Surrogate-model predictions

Task: estimate the ML-HSE06 hybrid DFT result for Cl in an interstitial position next to a substitutional Fe impurity at the Al site in alpha-aluminum oxide (remark: shallow levels aren't counted).
Answer: E(-2/-1) - E_VBM 5.06 eV